{"formula": "tetragonal InNi7P2", "sg": "I4/mmm", "xc": "ML-r²SCAN", "Q_LSP (−ε′/ε″) at 633 nm": 0.33}
{"formula": "monoclinic Au2Cu3Ni4", "sg": "C2/m", "xc": "ML-r²SCAN", "Q_LSP (−ε′/ε″) at 633 nm": 0.59}
{"formula": "ZrB12", "sg": "Fm-3m", "xc": "ML-r²SCAN", "Q_LSP (−ε′/ε″) at 633 nm": 0.19}
{"formula": "Hf2Mn2Ga", "sg": "P4/mbm", "xc": "ML-r²SCAN", "Q_LSP (−ε′/ε″) at 633 nm": 0.07}
{"formula": "triclinic Al9Ga5SnZn4", "sg": "P-1", "xc": "ML-r²SCAN", "Q_LSP (−ε′/ε″) at 633 nm": 1.29}
{"formula": "tetragonal AuGa2PdSi2Ti10", "sg": "P4/mbm", "xc": "ML-r²SCAN", "Q_LSP (−ε′/ε″) at 633 nm": 0.09}
{"formula": "tetragonal In4Sn2Sr", "sg": "P42/mnm", "xc": "ML-r²SCAN", "Q_LSP (−ε′/ε″) at 633 nm": 0.79}
{"formula": "Sr2IrPt3Ga4", "sg": "P-4m2", "xc": "ML-r²SCAN", "Q_LSP (−ε′/ε″) at 633 nm": 0.42}